Estimates from a network trained on simulations for materials that may not exist:

The (112) surface of OPt2Al in I41md was studied in ML-DFT (r2SCAN), where its work function equals 5.3 eV. Within ML-r2SCAN+rVV10, orthorhombic Ca2InCl5 in Cmcm, no. 63 is found to have a hole mass of 2.4 m0. Within ML-DFT (r2SCAN), the (100) surface plane of tetragonal NaMgSnTaO6 in P4/nmm, no. 129 is found to have an ionization potential (IP) of 6.4 eV. Within ML-DFT (r2SCAN), the (131) surface plane of orthorhombic Zr2ZnGa3 in Fmmm, no. 69 is found to have a surface formation energy of 1.5 J/m².